# Learned estimates of DFT results for real and hypothetical materials

Calculations on CaMgRuH₆ [F4̄3m, cubic] with ML-DFT-r2SCAN yield a hole mass of 13 m_e.
Calculations on the Ta₁₁AuSi₂₄ (111) surface [C2, monoclinic] with ML-DFT-r2SCAN yield a surface energy of 1.9 J/m2.
With ML-DFT-r2SCAN, we obtain for HfZr₂N₄ [Fd3̄m, cubic] a bulk modulus of 213 GPa.
With ML-r2SCAN+D3, we obtain for As₄₆Te₄₀S₁₄ glass (remark: a learned potential made the glass) a formation energy of 0.1 eV/atom.
With ML-GW (G₀W₀@r2SCAN), we obtain for BaTaF7 [P21/m] an estimated band gap of 10.3 eV.
Calculations on the Sc₃Ag₂S₂ (101̄1) surface [P6̄m2, hexagonal] with ML-DFT-r2SCAN yield a work function of 3.3 eV.
Calculations on amorphous Mo33Al33Zr28Si6 oxynitride with 45% N with ML-r2SCAN+rVV10 (remark: a learned potential made the glass) yield a formation energy of -2.2 eV/atom.
Calculations on the BaZrO₃–Ca₀.₅Pb₀.₅Zr₀.₅Hf₀.₅O₃ heterointerface, (001) orientation, at the in-plane lattice constant of LaInO₃ with an ML model of a dielectric-dependent hybrid+SOC (remark: this method failed a lab check) yield a hole barrier from the first layer into the second of -1.3 eV.
With ML-DFT-r2SCAN, we obtain for GeOs₃O₈ [P4₃32, cubic] a shear modulus of 90 GPa.
With ML-DFT-r2SCAN, we obtain for HfGa₂/3C-SiC(110) an interface energy of 2.2 J/m².
With ML-DFT-r2SCAN, we obtain for Rb₂CuCr₄O₁₄·2H₂O [P1̄, triclinic] (remark: without LO-TO splitting) a highest zone-center phonon frequency of 3626 cm-1.
With ML-HSE06+SOC, we obtain for the Si₀.₁₂₅Ge₀.₈₇₅–GaAs₀.₇₅Sb₀.₂₅ heterointerface, (001) orientation, at the in-plane lattice constant of Si₀.₃₇₅Ge₀.₆₂₅ (remark: this method failed a lab check) an electron barrier from the first layer into the second of 0.0 eV.
With ML-r2SCAN and HSE06, we obtain for Na₂Cu(H₂P₂O₇)₂·2H₂O [P1̄, triclinic] an electronic permittivity of 2.3.
Calculations on TaCoCuGa [Pmmm, orthorhombic] with ML-DFT-HSE06 yield an estimated band gap of 0.0 eV.
Calculations on amorphous Ni63Nb37 with ML-DFT-r2SCAN (remark: a learned potential made the glass) yield a formation energy of -0.1 eV/atom.
Calculations on BaMgAlCl₇ [P2₁/c, monoclinic] with ML-r2SCAN+U (remark: without LO-TO splitting) yield a highest zone-center phonon frequency of 505 cm-1.